Estimates for ideal, clean interfaces

Within ML-predicted r2SCAN+rVV10, I4/mcm W5Si3(110) on I-42d CdSnAs2(110) (remark: this method failed a lab check: work of separation) is found to have a work per unit area to separate the interface into two free surfaces of 2.32 J m-2.
Within ML-predicted r2SCAN+rVV10, Pm-3m VIr3(110) on P42/mnm MgF2(110) (remark: this method failed a lab check: work of separation) is found to have a work per unit area to separate the interface into two free surfaces of 0.81 J m-2.
Within ML-predicted r2SCAN+rVV10, Immm Na2PtO2(010) on P-3m1 SnS2(0001) is found to have a work per unit area to separate the interface into two free surfaces of 0.65 J m-2.
Within ML-predicted r2SCAN+rVV10, F-43m TiNiSn(110) on F-43m TaRuSb(110) is found to have a work per unit area to separate the interface into two free surfaces of 4.4 J m-2.